Formula; Symmetry; Method; Predicted band gap [eV]
In2Ag7La3; R-3m; ML-r2SCAN; 0.0
Pt6Pd2Mo4Fe4ScZr3; Cm; ML-r2SCAN; 0.0
Zr6GeP2; P-62m; ML-r2SCAN; 0.0
Ti2Sn2N; P-3m1; ML-r2SCAN; 0.0
Al4Mg3Ba2SiP2N12; P-1; ML-r2SCAN; 3.4
Ca6Ti32F7; R3; ML-r2SCAN; 0.0
ZrVMo3; R-3; ML-r2SCAN; 0.0
Sb4As2S3; Cm; ML-r²SCAN+rVV10; 0.1
MnHPIO6; P2_1; ML-vdW-DF-cx; 1.1
BaAs2Sn2Se6; P-1; ML-r²SCAN+rVV10; 1.0
NaNi2YO4; R-3m; ML-r²SCAN+U; 3.4
Fe2Lu4GeS10; I-42m; ML-r2SCAN; 0.6